Estimated by a model fitted to DFT

{"compound": "diamond cubic Si", "space_group": "Fd3̄m", "system": "substitutional S complexed with the Li interstitial", "method": "ML-estimated HSE06 hybrid DFT", "E_bind for (S_Si-Liᵢ)× from S_Si× + Liᵢ• + e⁻ (isolated defects minus complex) [eV]": 0.78}
{"compound": "HfO2", "space_group": "Pca21", "system": "Sc on Hf's site next to Si on Hf's site", "method": "surrogate HSE06 hybrid DFT", "E_bind for (Sc_Hf-Si_Hf)′′ from Sc_Hf′ + Si_Hf′ (isolated defects minus complex) [eV]": 0.06}
{"compound": "wurtzite GaN", "system": "Br-for-N substitution complexed with a Sr-for-Ga substitution", "method": "surrogate HSE06 hybrid DFT", "E_bind for (Br_N-Sr_Ga)• from Br_N•• + Sr_Ga′ (isolated defects minus complex) [eV]": 1.18}
{"compound": "4H-CSi", "system": "S-for-Si substitution complexed with the Ni interstitial", "method": "ML-estimated HSE06 hybrid DFT", "E_bind for (S_Si-Niᵢ)× from S_Si× + Niᵢ× (isolated defects minus complex) [eV]": 1.02}
{"compound": "quartz (O₂Si)", "space_group": "P3₂21", "system": "Zr-for-Si substitution complexed with the Fe interstitial", "method": "ML-predicted HSE06 hybrid DFT", "E_bind for (Zr_Si-Feᵢ)• from Zr_Si× + Feᵢ• (isolated defects minus complex) [eV]": 0.26}
{"compound": "anatase (O₂Ti)", "system": "N-for-O substitution complexed with the Ni interstitial", "method": "ML-HSE06 hybrid DFT", "E_bind for neutral defects (isolated defects minus complex) [eV]": 1.95}